Estimated by a model fitted to DFT

We ran ML-HSE06 on the Ti-Ta pair (Ti_Al–Ta_Al) in α-Al2O3 and found that its association energy (neutral defects, energy cost of separating the pair) is 1.16 eV.
When the H-Pt pair (H_i–Pt_C) in 4H-SiC is calculated with surrogate HSE06, the association energy (neutral defects, energy cost of separating the pair) is 2.26 eV.
We ran surrogate HSE06 on Sc on Hf's site next to Te on O's site in monoclinic HfO2 (P21/c) and found that its association energy (neutral defects, energy cost of separating the pair) is 2.12 eV.
We ran surrogate HSE06 on the Ti-Ga pair (Ti_Hf–Ga_Zr) in ordered Hf0.5Zr0.5O2 (Pc) (ordered alloy phase) and found that its association energy (Ga_Zr[-] + Ti_Hf[2-] ⇌ (Ga_Zr-Ti_Hf)[3-], energy cost of separating the pair) is -0.14 eV.
We ran ML-HSE06 on the Sb-B pair (Sb_Ge–B_Ge) in rutile GeO2 (P4_2/mnm) and found that its association energy (n-type limit, EF = Ec, energy cost of separating the pair) is 0.63 eV.
When a vacancy of C next to interstitial F in C (Fd-3m) is calculated with surrogate HSE06, the association energy (V_C[0] + F_i[-] ⇌ (V_C-F_i)[-], energy cost of separating the pair) is 4.2 eV.
We ran ML-estimated HSE06 on the Ni-Li pair (Ni_i–Li_Mg) in rock-salt MgO and found that its association energy (n-type limit, EF = Ec, energy cost of separating the pair) is 0.4 eV.
When the Co-Sb pair (Co_i–Sb_W) in tungstenite (WS2) (P6_3/mmc) is calculated with ML-estimated HSE06, the association energy (neutral defects, energy cost of separating the pair) is 1.75 eV.
When the Be-As pair (Be_B–As_N) in hexagonal BN is calculated with estimated HSE06, the association energy (n-type limit, EF = Ec, energy cost of separating the pair) is -0.06 eV.
When Ga on Si's site next to interstitial Cl in diamond cubic Si (Fd-3m) is calculated with estimated HSE06, the association energy (EF = Ev + Eg/2, energy cost of separating the pair) is 0.76 eV.
We ran ML-estimated HSE06 on the N-Nb pair (N_i–Nb_Ga) in wurtzite GaN (P6_3mc) and found that its association energy (Nb_Ga[0] + N_i[-] ⇌ (Nb_Ga-N_i)[-], energy cost of separating the pair) is 1.52 eV.
When the O-Mg pair (O_i–Mg_Ga) in InGaZnO4 (P2/m) (ordered alloy phase) is calculated with ML-HSE06, the association energy (Mg_Ga[-] + O_i[0] ⇌ (Mg_Ga-O_i)[-], energy cost of separating the pair) is 0.25 eV.
We ran estimated HSE06 on Al on In's site next to Ca on In's site in bixbyite In2O3 (Ia-3) and found that its association energy (neutral defects, energy cost of separating the pair) is 0.44 eV.
We ran ML-HSE06 on the In-C pair (In_Hf–C_Hf) in zircon-type HfSiO4 and found that its association energy (C_Hf[+] + In_Hf[-] ⇌ (C_Hf-In_Hf)[0], energy cost of separating the pair) is 0.61 eV.
We ran ML-estimated HSE06 on the vacancy-Li pair (V_As–Li_Al) in cubic AlAs and found that its association energy (EF = Ev + Eg/2, energy cost of separating the pair) is 1.7 eV.
When Ba on Zr's site next to interstitial Si in ZrSiO4 (I41/amd) is calculated with surrogate HSE06, the association energy (Ba_Zr[2-] + Si_i[2+] ⇌ (Ba_Zr-Si_i)[0], energy cost of separating the pair) is 2.51 eV.